Machine-learning estimates for known or invented materials.

Calculations on CaGa5Si2Rh12 (R-3m, #166) with ML-r2SCAN yield a modulus of elasticity in shear of 74 GPa.